Surrogate-model predictions

Within estimated HSE06, N substituting for O as a nearest neighbour of Se on the O sublattice in polar orthorhombic HfO2 is found to have a binding energy (positive if they attract) (N_O(+3) + Se_O(+2) → N_O–Se_O(+5)) of 0.84 eV.